# Machine-learning estimates for materials that may not exist

Task: estimate the ML-r2SCAN+rVV10 with HSE06 band edges result for ML HfSe2 in contact with Ti3C2Cl2 (remark: this method failed a lab check).
Answer: n-type Schottky barrier 0.2 eV

Q: What does ML-r2SCAN and r2SCAN+rVV10 give for In2MgS2Se2 [C2, No. 5]?
A: The total (electronic + ionic) dielectric constant is 9.

Q: What does ML-r2SCAN give for Ca3Sr on amorphous HfSiO4 (remark: a learned potential made the glass; this method failed a lab check)?
A: The effective workfunction Φ_eff is 3.6 eV.

Q: What does ML-r2SCAN give for Cr4Sc9Zn3 [P-3m1, No. 164]?
A: The bulk modulus is 69 GPa.

Task: estimate the ML-r2SCAN result for a stack with a mixed oxide of radium (50%) and neodymium (50%) between amorphous SiO2 and amorphous HfO2 (remark: a learned potential made the glass; this method failed a lab check; the HfO2 is largely crystalline).
Answer: Vt shift -0.88 V

Q: What does ML-r2SCAN give for amorphous As83Sc17 oxide (remark: a learned potential made the glass)?
A: The formation energy E_f is -2.1 eV/atom.

Q: What does ML-r2SCAN+rVV10 give for half-Heusler RuSbTa (110)?
A: The IP is 4.3 eV.

Q: What does ML-r2SCAN give for LaSc5TiPd5Pt2 [P4/mmm]?
A: The shear modulus is 36 GPa.

Q: What does ML-r2SCAN give for a CaAu5 contact on 6H-SiC(0001)?
A: The interfacial energy σ is 1.2 J/m2.

Q: What does ML-r2SCAN+rVV10 give for a two-layer OsGeSe slab (remark: this method failed a lab check)?
A: The work of separation W_sep is 0.43 J/m2.

Q: What does ML-r2SCAN+U on a learned potential's paths give for oxygen vacancy hopping in AsMoO4 [Pna21, No. 33] (ion charge: -2, path: the easiest)?
A: The activation energy for migration is 0.7 eV.

Q: What does ML-r2SCAN+rVV10 give for C14H14N12O6Zn [P-1, No. 2]?
A: The hole mass is 12 m_0.

Q: What does ML-r2SCAN+rVV10 give for C7H11NOS [P-1, No. 2] (remark: without LO-TO splitting)?
A: The highest-frequency Γ mode without LO–TO splitting is 3227 cm-1.

Q: What does ML-r2SCAN give for O6SnWZn [P321, No. 150] (at 300 K)?
A: The κL (isotopically pure) is 4 W/(m K).

Q: What does ML-r2SCAN+rVV10 give for Ge2Se3SnY6 [C2/m, No. 12]?
A: The formation energy per atom is -1.6 eV/atom.

Q: What does ML-r2SCAN+rVV10 give for CsCuTe [R-3]?
A: The predicted Eg is 1.3 eV.